* Ba4SrMg (space group P4/mmm): ML-r2SCAN meta-GGA magnetic moment 0.00 μB/atom
* AcTa4Ni2Te4Pb2 (space group P3): ML-r2SCAN meta-GGA magnetic moment 0.00 μB/atom
* Ba<sub>3</sub>Zn<sub>2</sub>Fe<sub>4</sub>As<sub>4</sub>O<sub>24</sub> (space group P-1): ML-r2SCAN+U magnetic moment 0.00 μB/atom
* FeGa3Sb8 (space group P2/m): ML-r2SCAN meta-GGA magnetic moment 0.00 μB/atom
* SiHg<sub>2</sub>Ge<sub>4</sub>Te<sub>8</sub> (space group Cm): ML-r2SCAN meta-GGA magnetic moment 0.00 μB/atom
* K<sub>3</sub>ScV<sub>12</sub>Si<sub>3</sub>As<sub>8</sub> (space group I-4): ML-r2SCAN meta-GGA magnetic moment 0.00 μB/atom
* LiTi2Fe2Rh4Sn3 (space group I4/mmm): ML-r2SCAN meta-GGA magnetic moment 0.00 μB/atom
* NaCuAl<sub>2</sub>S<sub>4</sub> (space group P2<sub>1</sub>): ML-r2SCAN meta-GGA magnetic moment 0.00 μB/atom